Formula	Symmetry	Case	Functional	Ionization potential [eV]
cubic Ca<sub>4</sub>TiAs<sub>4</sub> (110)	No. 218	-	ML-r²SCAN	3.44
monoclinic Sr<sub>2</sub>ZnCoO<sub>4</sub> (20-1)	No. 11	-	ML-r2SCAN+rVV10	3.30
tetragonal K<sub>3</sub>NaY<sub>4</sub>Te<sub>8</sub> (102)	No. 142	-	ML-r2SCAN+rVV10	4.64
rhombohedral InGeCl<sub>3</sub> (11-20)	No. 161	-	ML-r²SCAN	6.33
monoclinic Ba<sub>8</sub>TaNb<sub>15</sub>O<sub>48</sub> (20-1)	No. 8	-	ML-r²SCAN	6.38
monoclinic SrBi<sub>2</sub>SiO<sub>6</sub> (110)	No. 14	-	ML-r²SCAN	5.13
ZrPtO4	P2/c	(110) surface	ML-r²SCAN	6.31
Rb4YSc3S8	R-3m	(0001) surface	ML-r²SCAN	1.54
orthorhombic Ba<sub>2</sub>Nb<sub>2</sub>O<sub>7</sub> (010)	No. 36	-	ML-r²SCAN	7.04
FrAlSe2	C2/c	(010) surface	ML-r²SCAN	4.72
hexagonal NaCdSb (11-22)	No. 187	-	ML-RPBE	4.04
monoclinic K<sub>2</sub>Ca<sub>4</sub>(O<sub>2</sub>)<sub>5</sub> (11-1)	No. 15	-	ML-r²SCAN	3.52
WMgCaBaO6	#216	(110) surface	ML-r²SCAN	5.92
TlAgZn2As2Se6	I222	(001) surface	ML-r²SCAN	5.30
GeC6Bi2H18Br4	P21/c	(100) surface	ML-r2SCAN+rVV10	6.27
triclinic C<sub>9</sub>H<sub>12</sub>O<sub>4</sub> (101)	No. 2	-	ML-r2SCAN+rVV10	5.87